These calculated values have been blurred a little, so none is exact.

If approximate r²SCAN is used for Bi substituting for Ge or Si at the Si$_{0.75}$Ge$_{0.25}$/Si(110) heterointerface (1.19×10¹⁴ cm⁻²) (remark: the alloy is an ordered stand-in), the resulting energy relative to the main interface site (in place of Ge, in the interior of Si0.75Ge0.25) is 0.05 eV.
At the approximate HSE level, the energy relative to the main interface site (in place of Ga, in the second atomic layer of In0.25Ga0.75N) for the Be-for-Ga or Be-for-In substitution at the heterointerface of In$_{0.25}$Ga$_{0.75}$N on (0001)-oriented GaN (2.85×10¹⁴ cm⁻²) is 0.01 eV.
We report the approximate HSE energy relative to the main interface site (in place of As, in the fourth atomic layer of GaAs) for Bi in place of As at the interface of Al0.25Ga0.75As on GaAs(001) (1.56×10¹⁴ per cm²) as about -0.03 eV.
System: Sn in place of Ge or Si at the interface of Ge on Si0.25Ge0.75(001) (1.59×10¹⁴ per cm²) (remark: the alloy is an ordered stand-in); functional: approximate r²SCAN; energy relative to the main interface site (in place of Ge, in the first atomic layer of Ge): about 0.1 eV.
The approximate r²SCAN data give the energy relative to the main interface site (as an interstitial, in the interior of Si) for the H interstitial at the interface between Si$_{0.5}$Ge$_{0.5}$ and the Si(111) substrate (1.95×10¹⁴ cm⁻²) (remark: the alloy is an ordered stand-in) as -0.01 eV.
[approximate HSE] The energy relative to the main interface site (in place of As, in the interior of GaAs) for C in place of As at the interface of Al0.25Ga0.75As on GaAs(001) (1.56×10¹⁴ per cm²) is 0.12 eV.
With exchange and correlation described by approximate r²SCAN, the energy relative to the main interface site (in place of As, in the interior of In0.5Al0.5As) for In$_{0.5}$Al$_{0.5}$As on (001) In$_{0.5}$Ga$_{0.5}$As with N substitution for As at the interface (1.44×10¹⁴ cm⁻²) is about 0.01 eV.
In the case of boron occupying the germanium site at the interface of GaAs grown on (001)-oriented germanium (1.55×10¹⁴ cm⁻²), the energy relative to the main interface site (in place of Ge, in the second atomic layer of Ge) from approximate r²SCAN is -0.02 eV.
